hexagonal Zr(0001)/cubic MgS(100) contact by ML-r2SCAN+rVV10 with HSE06 band edges (remark: this method failed a lab check) -> E_c − E_F at the interface 0.32 eV
cubic TiW(110) [bcc (110)]/cubic KMnF₃(111) contact by ML-r2SCAN+rVV10 with HSE06 band edges (remark: this method failed a lab check) -> E_c − E_F at the interface 2.54 eV
orthorhombic TiSi(210)/tetragonal BaHI(001) contact by ML-r2SCAN+rVV10 with HSE06 band edges (remark: this method failed a lab check) -> E_c − E_F at the interface 1.38 eV
Fm-3m Au(111) on P42/mnm ZnSb2O6(100) by ML-r2SCAN+rVV10 with HSE06 band edges (remark: this method failed a lab check) -> E_c − E_F at the interface -0.11 eV